Machine-learning estimates, not calculations

ML-estimated HSE run on wurtzite ZnO (P63mc), La on Zn's site next to a vacancy of Zn finished: association energy (Fermi energy at the valence band edge, energy released on pairing) = 0.53 eV
ML-predicted HSE run on 4H-SiC (P63mc), substitutional F on the C site adjacent to substitutional Mg on the Si site (F_C–Mg_Si) finished: association energy ((F_C-Mg_Si)¹⁺ from F_C³⁺ + Mg_Si²⁻, energy released on pairing) = 4.32 eV
ML-estimated HSE run on cubic GaAs, substitutional Y on the Ga site adjacent to H in an interstitial position (Y_Ga–H_i) finished: association energy (neutral pair from neutral constituents, energy released on pairing) = 0.3 eV
surrogate HSE run on corundum (Al2O3), substitutional Sn on the Al site adjacent to C in an interstitial position (Sn_Al–C_i) finished: association energy ((Sn_Al-C_i)³⁻ from Sn_Al¹⁻ + C_i²⁻, energy released on pairing) = 0.41 eV
ML-predicted HSE run on beta-Ga2O3, substitutional Sc on the Ga site adjacent to Cr in an interstitial position (Sc_Ga–Cr_i) finished: association energy ((Sc_Ga-Cr_i)²⁺ from Sc_Ga⁰ + Cr_i²⁺, energy released on pairing) = 0.08 eV
surrogate HSE run on wurtzite GaN (P63mc), Hf on Ga's site next to Zr on Ga's site finished: association energy ((Hf_Ga-Zr_Ga)¹⁺ from Hf_Ga¹⁺ + Zr_Ga¹⁺ + e⁻, energy released on pairing) = -0.19 eV
ML-predicted HSE run on Si2N2O (Cmc21), substitutional C on the N site adjacent to Li in an interstitial position (C_N–Li_i) finished: association energy ((C_N-Li_i)²⁻ from C_N¹⁻ + Li_i¹⁻, energy released on pairing) = -0.36 eV
estimated HSE run on cubic Y2O3, substitutional Ge on the Y site adjacent to substitutional Ta on the Y site (Ge_Y–Ta_Y) finished: association energy ((Ge_Y-Ta_Y)³⁻ from Ge_Y³⁻ + Ta_Y⁰, energy released on pairing) = 0.98 eV
ML-predicted HSE run on quartz (SiO2) (P3221), substitutional P on the Si site adjacent to Li in an interstitial position (P_Si–Li_i) finished: association energy (Fermi energy at mid-gap, energy released on pairing) = -1.33 eV
ML-HSE run on zinc-blende GaP (F-43m), substitutional In on the Ga site adjacent to a missing P atom (In_Ga–v_P) finished: association energy ((In_Ga-v_P)²⁻ from In_Ga⁰ + v_P²⁻, energy released on pairing) = 0.73 eV
surrogate HSE run on CuAu-I ordered In0.5Ga0.5As, substitutional La on the In site adjacent to a missing As atom (La_In–v_As), ordered mixed crystal finished: association energy (Fermi energy at the valence band edge, energy released on pairing) = 0.38 eV
ML-estimated HSE run on monoclinic HfO2 (P21/c), C on Hf's site next to interstitial F finished: association energy ((C_Hf-F_i)²⁺ from C_Hf¹⁺ + F_i¹⁺, energy released on pairing) = 1.1 eV
surrogate HSE run on zinc-blende InP (F-43m), substitutional Sn on the In site adjacent to Be in an interstitial position (Sn_In–Be_i) finished: association energy ((Sn_In-Be_i)³⁺ from Sn_In¹⁺ + Be_i²⁺, energy released on pairing) = -0.76 eV
ML-predicted HSE run on zinc-blende Si0.5Ge0.5 (F-43m), substitutional Sn on the Ge site adjacent to Na in an interstitial position (Sn_Ge–Na_i), ordered mixed crystal finished: association energy ((Sn_Ge-Na_i)¹⁺ from Sn_Ge⁰ + Na_i¹⁺, energy released on pairing) = 0.11 eV
estimated HSE run on 2H-MoS2 (P63/mmc), substitutional Al on the Mo site adjacent to a missing S atom (Al_Mo–v_S) finished: association energy (neutral pair from neutral constituents, energy released on pairing) = 0.59 eV
ML-predicted HSE run on wurtzite BeO (P63mc), Li on Be's site next to a vacancy of Be finished: association energy (Fermi energy at the valence band edge, energy released on pairing) = 0.93 eV
surrogate HSE run on diamond-cubic Ge, substitutional Te atom adjacent to Be in an interstitial position (Te_Ge–Be_i) finished: association energy (neutral pair from neutral constituents, energy released on pairing) = 0.56 eV
surrogate HSE run on 2H-WS2 (P63/mmc), Te on S's site next to Ti on W's site finished: association energy (neutral pair from neutral constituents, energy released on pairing) = 0.28 eV
ML-estimated HSE run on β-Si3N4 (P63/m), Zr on Si's site next to interstitial H finished: association energy (Fermi energy at the valence band edge, energy released on pairing) = 0.31 eV
estimated HSE run on hexagonal GeO2, substitutional F on the O site adjacent to K in an interstitial position (F_O–K_i) finished: association energy ((F_O-K_i)⁰ from F_O¹⁻ + K_i¹⁺, energy released on pairing) = 1.5 eV
ML-HSE run on wurtzite AlN, substitutional Mn on the Al site adjacent to a missing N atom (Mn_Al–v_N) finished: association energy (Fermi energy at the conduction band edge, energy released on pairing) = 0.86 eV
ML-predicted HSE run on bixbyite In2O3, substitutional Br on the O site adjacent to substitutional W on the In site (Br_O–W_In) finished: association energy ((Br_O-W_In)³⁺ from Br_O¹⁺ + W_In³⁺ + e⁻, energy released on pairing) = -0.9 eV
estimated HSE run on ordered Hf0.5Zr0.5O2 (Pc), substitutional Ag on the Hf site adjacent to substitutional Be on the Hf site (Ag_Hf–Be_Hf), ordered mixed crystal finished: association energy ((Ag_Hf-Be_Hf)²⁻ from Ag_Hf¹⁻ + Be_Hf¹⁻, energy released on pairing) = 1.21 eV
ML-predicted HSE run on hexagonal La2O3 (P-3m1), substitutional C on the La site adjacent to substitutional N on the O site (C_La–N_O) finished: association energy ((C_La-N_O)⁶⁻ from C_La⁵⁻ + N_O¹⁻, energy released on pairing) = -0.25 eV
surrogate HSE run on zinc-blende AlAs (F-43m), substitutional Ta on the Al site adjacent to a missing As atom (Ta_Al–v_As) finished: association energy (neutral pair from neutral constituents, energy released on pairing) = 1.66 eV
surrogate HSE run on ZnTe (F-43m), substitutional Si on the Zn site adjacent to vanadium in an interstitial position finished: association energy (Fermi energy at the conduction band edge, energy released on pairing) = 1.08 eV
surrogate HSE run on diamond cubic Si, substitutional Sb atom adjacent to Co in an interstitial position (Sb_Si–Co_i) finished: association energy (Fermi energy at the conduction band edge, energy released on pairing) = 0.06 eV
ML-HSE run on BN (F-43m), interstitial C next to interstitial F finished: association energy (neutral pair from neutral constituents, energy released on pairing) = 3.45 eV
surrogate HSE run on 2H-WSe2 (P63/mmc), Te on Se's site next to Ti on W's site finished: association energy ((Te_Se-Ti_W)⁰ from Te_Se⁰ + Ti_W⁰, energy released on pairing) = 0.14 eV
ML-predicted HSE run on InGaZnO4 (P2/m), Sc on Zn's site next to interstitial Fe, an ordered alloy finished: association energy (Fermi energy at the conduction band edge, energy released on pairing) = 0.16 eV
ML-HSE run on bixbyite Sc2O3, substitutional B on the Sc site adjacent to substitutional C on the Sc site (B_Sc–C_Sc) finished: association energy ((B_Sc-C_Sc)¹⁻ from B_Sc⁰ + C_Sc¹⁻, energy released on pairing) = 1.53 eV
surrogate HSE run on zinc-blende CdTe (F-43m), substitutional Ti on the Cd site adjacent to substitutional Zr on the Cd site (Ti_Cd–Zr_Cd) finished: association energy ((Ti_Cd-Zr_Cd)⁴⁺ from Ti_Cd²⁺ + Zr_Cd²⁺, energy released on pairing) = -0.99 eV